Estimates, from a fitted model

Columns: ML-estimated highest phonon frequency [cm-1]; ML-estimated bulk modulus [GPa]; ML-estimated volume per atom V₀ [Å³]; ML-estimated rigidity [GPa]
Gd0.98Eu0.02H3O3 = 3500, 71, 8.96, 32
Ba3VN = 340, 20.6, 35.5, 9
SeSi2 = 530, 37.8, 22.2, 25
CuBe2S3 = 580, 103, 15.11, 43
Sr2Zn(BrO)2 = 470, 49.9, 20.1, 27
Li2Eu0.93K1.07Ta3O10 = 890, 126, 12.34, 79
Gd4Mn3Te16 = 200, 38.4, 29.7, 18
Nd3CoO6 = 640, 142, 13.90, 58
FeMoPO7 [P-1] = 1200, 63, 13.47, 31
Pb0.98Ge0.02Se = 43, 52, 28.6, 26
ScClO = 600, 42.5, 17.89, 28
Ba2.5Mg2.5Er8Zn4O21 = 690, 139, 12.85, 77
Nb2.54Ge1.46 = 320, 186, 16.64, 100
C8Na [Fddd] = 1600, 99, 10.61, 76
GdAlTeO6 = 750, 153, 12.00, 76
NaSnSeN = 560, 56, 19.39, 32
ScCuSb2 = 220, 75, 20.9, 29
KSr3NbO6 = 750, 82, 15.83, 47
Ho(KF)3 = 310, 27.6, 23.2, 15
CeNa3CSeO7 = 1200, 54, 13.59, 26
TaBi3O8 = 820, 87, 14.26, 49
K2Eu2Zr3O10 = 730, 128, 14.32, 67
Rb2NaMn(CO)6 = 1900, 39.7, 15.28, 17
Ti0.01Zr0.99SiSe4 = 480, 34.9, 24.7, 21